A fitted model's guesses for materials that may not exist:

formula	symmetry	functional	result
Mg3Cu3Ga8	Immm	ML-r2SCAN	absorption cross section per unit volume of a small sphere in water from 400 to 700 nm 8.11 μm²/μm³
film of tetragonal BaHfN2(001) on trigonal CaMg2Bi2(0001)	-	ML-r2SCAN+rVV10	interface dipole potential step ΔV -2.50 eV